These calculated values have been blurred a little, so none is exact

Calculations on the chromium interstitial adjacent to aluminum at a substitutional site in diamond cubic silicon with approximate HSE06 yield a charge-state transition level (1+/0) referenced to the VBM of -0.01 eV. With approximate HSE06, we obtain for N on O's site next to a vacancy of O in α-Al2O3 (R-3c) a charge-state transition level (3+/2+) referenced to the VBM of 0.78 eV. Calculations on a missing arsenic atom adjacent to copper incorporated on the gallium sublattice in zinc-blende gallium arsenide with approximate HSE06 yield a charge-state transition level (1+/1-) referenced to the VBM of 0.9 eV. Calculations on Ge on Si's site next to a vacancy of N in β-Si3N4 (P63/m) with approximate HSE06 yield a binding energy (energy released on pairing) for Ge_Si^0 + v_N^3+ -> (Ge_Si–v_N)^3+ of 0.42 eV. With approximate HSE06, we obtain for a missing indium atom adjacent to a gallium-on-zinc antisite in IGZO (P2/m) (alloy in an ordered configuration) (remark: the host may rearrange around Ga_Zn–v_In(+1); Ga_Zn–v_In can rearrange into a lower defect; the host may rearrange around v_In(0)) a binding energy (energy released on pairing) for Ga_Zn^1+ + v_In^0 -> (Ga_Zn–v_In)^1+ of 0.07 eV. With approximate HSE06, we obtain for Y on Hf's site next to Y on Hf's site in HfZrO4 (Pc) (an ordered alloy) a binding energy (energy released on pairing) for Y_Hf^1- + Y_Hf^1- -> (Y_Hf–Y_Hf)^2- of 0.15 eV. Calculations on Cu migration by the interstitial mechanism in SnO2 (P42/mnm) (rutile, charge +2, unpaired electrons: 1) with approximate HSE06 yield a ΔE_m ([0 0 1] direction) of 0.29 eV. With approximate r²SCAN, we obtain for magnesium interstitial migration in zinc-blende boron arsenide (doubly positive) a 3D migration energy barrier E_m of 2.01 eV. With approximate HSE06, we obtain for lanthanum incorporated on the hafnium sublattice adjacent to indium incorporated on the hafnium sublattice in monoclinic hafnium oxide (P21/c) (remark: the host may rearrange around In_Hf–La_Hf(+1); a lower state of In_Hf–La_Hf(+1) may be missing; the host may rearrange around In_Hf–La_Hf(0)) a charge-state transition level (1+/0) referenced to the VBM of 0.65 eV. Calculations on a missing oxygen atom adjacent to fluorine incorporated on the oxygen sublattice in hexagonal lanthanum oxide (P-3m1) with approximate HSE06 yield a binding energy (energy released on pairing) for Fermi level in the middle of the gap of -0.43 eV. With approximate r²SCAN, we obtain for diffusion of tantalum-site indium via tantalum vacancies in rock-salt tantalum carbide a 3D migration energy barrier E_m of 5.29 eV. Calculations on Mo on W's site next to interstitial H in 2H-WS2 (P63/mmc) with approximate HSE06 yield a binding energy (energy released on pairing) for Mo_W^0 + H_i^1+ -> (Mo_W–H_i)^1+ of 0.16 eV. With approximate HSE06, we obtain for a missing indium atom adjacent to cadmium incorporated on the indium sublattice in zinc-blende indium phosphide (remark: Cd_In–v_In(0) can rearrange into a lower defect; the host may rearrange around Cd_In–v_In(0); Cd_In–v_In can rearrange into a lower defect; v_In(0) can rearrange into a lower defect; the host may rearrange around v_In(0); v_In can rearrange into a lower defect) a binding energy (energy released on pairing) for Cd_In^1- + v_In^0 + h⁺ -> (Cd_In–v_In)^0 of 2.19 eV. With approximate HSE06, we obtain for gallium incorporated on the aluminum sublattice adjacent to beryllium incorporated on the aluminum sublattice in wurtzite aluminum nitride a binding energy (energy released on pairing) for Be_Al^1- + Ga_Al^0 -> (Be_Al–Ga_Al)^1- of 0.12 eV. With approximate HSE06, we obtain for a missing boron atom adjacent to silicon incorporated on the boron sublattice in boron nitride (F-43m) a binding energy (energy released on pairing) for Si_B^1+ + v_B^2- -> (Si_B–v_B)^1- of 2.09 eV. Calculations on gallium incorporated on the silicon sublattice adjacent to boron incorporated on the carbon sublattice in 4H-silicon carbide with approximate HSE06 (remark: B_C–Ga_Si(+4) can rearrange into a lower defect; B_C–Ga_Si(+4) may not be converged; at or just beyond a band edge in HSE06) yield a charge-state transition level (4+/0) referenced to the VBM of 0.52 eV.